Learned estimates of DFT results for known or invented materials (not calculations):

amorphous Ge2Y2O7 on top of Si3Ge by ML-r2SCAN with hybrid band edges (remark: a learned potential made the glass; this method failed a lab check) → conduction-edge offset (insulator relative to the semiconductor) 1.30 eV